Machine-learning estimates, not calculations

We ran surrogate r2SCAN+rVV10 on NiSi2(110)/SnTe(110) (remark: this method failed a lab check: work of separation) and found that its work of interfacial separation is 0.84 J m-2.
We ran surrogate r2SCAN+rVV10 on ScSi(010)/Cu2ZnGeTe4(001) (remark: this method failed a lab check: work of separation) and found that its work of interfacial separation is 1.82 J m-2.
When SiO2(100) [P41212]/CaO(100) is calculated with surrogate r2SCAN+rVV10, the work of interfacial separation is 2.34 J m-2.
When Nb4O5(100)/HfMo2(111) is calculated with surrogate r2SCAN+rVV10, the work of interfacial separation is 4.19 J m-2.
When MoGe2(101)/Ac(111) is calculated with surrogate r2SCAN+rVV10, the work of interfacial separation is 2.75 J m-2.
We ran surrogate r2SCAN+rVV10 on NbTe4(100)/TiSe(10-10) and found that its work of interfacial separation is 1.06 J m-2.
We ran surrogate r2SCAN+rVV10 on YCu5(10-10)/Cu3Al(001) and found that its work of interfacial separation is 2.99 J m-2.
We ran surrogate r2SCAN+rVV10 on TiGe2(111)/TiIr3(100) and found that its work of interfacial separation is 4.37 J m-2.
When Ir2P(100)/Ir3Si(001) is calculated with surrogate r2SCAN+rVV10, the work of interfacial separation is 5.28 J m-2.
We ran surrogate r2SCAN+rVV10 on Ta2Si(112)/BAs(110) (remark: this method failed a lab check: work of separation) and found that its work of interfacial separation is 2.82 J m-2.
When YCo5(0001)/CsCuO(110) is calculated with surrogate r2SCAN+rVV10 (remark: this method failed a lab check: work of separation), the work of interfacial separation is 0.53 J m-2.
When Ir2P(110)/LaSe(100) is calculated with surrogate r2SCAN+rVV10, the work of interfacial separation is 2.33 J m-2.
When TiN(100)/RbMnF3(100) is calculated with surrogate r2SCAN+rVV10 (remark: this method failed a lab check: work of separation), the work of interfacial separation is 1.85 J m-2.
We ran surrogate r2SCAN+rVV10 on Zr3Al3C5(0001)/YB12(111) and found that its work of interfacial separation is 3.16 J m-2.
When Ti(0001)/SrNiF6(11-20) is calculated with surrogate r2SCAN+rVV10 (remark: this method failed a lab check: work of separation), the work of interfacial separation is 6.79 J m-2.
When TaAs(001)/HgPo(110) is calculated with surrogate r2SCAN+rVV10, the work of interfacial separation is 2.36 J m-2.
When Fm-3m Co(111) on Fm-3m PtSn2(110) is calculated with surrogate r2SCAN+rVV10, the work of interfacial separation is 2.64 J m-2.
When bcc W(100)/Bi2Ru2O7(100) is calculated with surrogate r2SCAN+rVV10, the work of interfacial separation is 4.38 J m-2.
We ran surrogate r2SCAN+rVV10 on PrMg2(100)/TaMoN(001) and found that its work of interfacial separation is 2 J m-2.
We ran surrogate r2SCAN+rVV10 on P63mc MoN(11-20) on P21/m ZrTe3(001) and found that its work of interfacial separation is 1.43 J m-2.
We ran surrogate r2SCAN+rVV10 on TaN(10-10) [P-6m2]/CaIn2P2(0001) (remark: this method failed a lab check: work of separation) and found that its work of interfacial separation is 1.42 J m-2.
When fcc Co(110)/Ta2N(11-2-1) is calculated with surrogate r2SCAN+rVV10, the work of interfacial separation is 4.02 J m-2.
We ran surrogate r2SCAN+rVV10 on HgIn(01-12)/Ta2N(11-2-1) and found that its work of interfacial separation is 2.16 J m-2.
When TiO(20-1)/BiSe2(100) is calculated with surrogate r2SCAN+rVV10 (remark: this method failed a lab check: work of separation), the work of interfacial separation is 2.6 J m-2.